Task: estimate the ML-HSEsol result for dimagnesium diphosphate [Fd3̄m].
Answer: enthalpy of formation -2.47 eV per atom

Task: estimate the ML-DFT (r2SCAN) result for TbSnNO₅ [Pc].
Answer: electron band mass 5.5 mₑ

Q: What does ML-DFT (r2SCAN) give for a (101) slab of TaNb₂N₅ [P1]?
A: The surface energy σ is 1.29 J/m^2.

Q: What does ML-DFT (r2SCAN) give for CoInAu₄ [C2/c]?
A: The Drude plasma frequency is 4.17 eV.

Q: What does ML-DFT (r2SCAN) give for ThMnAl₄NiGe [P31m]?
A: The modulus of rigidity is 63 GPa.

Task: estimate the ML-r2SCAN+rVV10 result for melt-quenched amorphous Si₄₆Se₃₄Te₂₀ (remark: a learned potential made the glass).
Answer: formation energy E_f -0.15 eV per atom

Q: What does ML-hybrid DFT (HSE06) give for a (001) slab of BaLaCoO₄ [P2₁2₁2₁] (from the bulk band edges)?
A: The E_vac − E_VBM is 4.81 eV.

Task: estimate the ML-DFT (r2SCAN) result for a Cd₃Cu electrode on Al₂O₃ (remark: a learned potential made the glass; this method failed a lab check).
Answer: metal gate effective work function 3.88 eV

Task: estimate the ML-DFT (r2SCAN) result for Hf₃SnC₂ MAX phase.
Answer: ρ(300 K) 15.7 μΩ-cm

Task: estimate the ML model of the study of a defect (r2SCAN, against HSE06's band edges) result for Nb-site Ta in scandium orthoniobate [P2/c] (remark: further charges may be stable).
Answer: defect formation energy E_f (EF at midgap, most favorable chemical potentials) -0.45 eV

Q: What does ML-r2SCAN+rVV10 give for a (101̄0) slab of Y₇ThBi₄N₂ [P3m1]?
A: The surface energy σ is 0.99 J/m^2.

Task: estimate the ML-DFT (r2SCAN) result for a crystalline Ti₃WC₄ electrode on ZrO₂ (remark: a learned potential made the glass; this method failed a lab check).
Answer: metal gate effective work function 4.13 eV

Q: What does ML-DFT (r2SCAN) give for La₉ScMg₂ [P4/mmm]?
A: The modulus of rigidity is 17.3 GPa.

Q: What does ML-hybrid DFT (HSE06) give for Mg₂Si₃O₈ [Pmn2₁]?
A: The predicted VBM–CBM gap is 6.46 eV.

Task: estimate the ML-DFT (r2SCAN) result for As/Te site exchange in SbAs₃Te₆ [Cm] (charge: 0).
Answer: energy required to interchange two atoms on nearby lattice sites 0.23 eV

Task: estimate the ML-DFT (r2SCAN) result for Y₂Ni₄MgTe₃ [P4̄m2].
Answer: enthalpy of formation -0.65 eV per atom

Q: What does ML-DFT (r2SCAN) give for a crystalline CrRu electrode on Al₂O₃, with 2 interfacial O atoms per nm² (remark: a learned potential made the glass; this method failed a lab check)?
A: The metal gate effective work function is 4.56 eV.

Q: What does ML-r2SCAN+rVV10 with HSE06 band edges give for ZrS₂ monolayer on a Tl(0001) electrode (remark: this method failed a lab check)?
A: The n-type barrier height is 0.28 eV.

Task: estimate the ML-r2SCAN+rVV10 result for Sr₄GeP₄ [P4̄3n] (at 300 K).
Answer: lattice thermal conductivity κ_pure of isotopically pure material 3.4 W/(m K)

Q: What does ML-DFT (r2SCAN) give for a (001) slab of Zr₃₅Cr₇MoSe₅ [Cm]?
A: The Cl adsorption energy (r2SCAN) is -3.09 eV.

Q: What does ML-r2SCAN+rVV10 give for CaZn₂P₂(0001) (P3̄m1) on Cs₂P₃(001) (Fmmm) (remark: this method failed a lab check)?
A: The work of separation is 0.30 J/m^2.

Q: What does ML-DFT (r2SCAN) give for a MgPt electrode on HfSiO₄ (remark: a learned potential made the glass)?
A: The work of separation with slabs frozen at the interface geometry is 1.54 J/m^2.

Task: estimate the ML-r2SCAN+rVV10 result for melt-quenched amorphous La₂O₃-SnO₂-SiO₂ (molar ratio 31.6:40.8:27.6) (remark: a learned potential made the glass).
Answer: density ρ 5.67 g cm⁻³

Task: estimate the ML-DFT (r2SCAN) result for La₃BeAlS₇ [P6₃].
Answer: B0 61 GPa

Task: estimate the ML-DFT (r2SCAN) result for Re21Mo7H4WN3 [P-1].
Answer: B0 341 GPa

Q: What does ML-r2SCAN with HSE06's shift give for melt-quenched amorphous Li₂O-doped Al₂O₃ (22 mol% Li₂O) (remark: a learned potential made the glass; this method failed a lab check)?
A: The predicted Tauc bandgap Eg is 5.56 eV.

Q: What does ML-r2SCAN+rVV10 give for I41/amd TiO2(101) on C2/c Nb2O5(100) (remark: this method failed a lab check)?
A: The work of separation is 1.13 J/m^2.

Q: What does ML-r2SCAN+rVV10 give for Hf2Se4SiBr12 [P-1]?
A: The enthalpy of formation is -1.02 eV per atom.

Task: estimate the ML-r2SCAN+rVV10 result for Cu(001) on a KTaO₃(110) substrate (remark: this method failed a lab check).
Answer: work of separation 0.92 J/m^2

Task: estimate the ML-r2SCAN+rVV10 with HSE06 band edges result for GaTe monolayer on an AuAl₂(111) electrode (remark: this method failed a lab check).
Answer: n-type barrier height 0.56 eV

Q: What does ML-r2SCAN+rVV10 give for Ge₄As₂Te₇(0001) (R3̄m) on MnTiO₃(011̄2) (R3̄) (remark: this method failed a lab check)?
A: The work of separation is 0.46 J/m^2.

Task: estimate the ML-r2SCANh result for Ca₂Mg₇Ga₁₆Se₃₀S₃ [P4₂nm] (remark: without LO-TO splitting).
Answer: top zone-centre optical mode 375 cm-1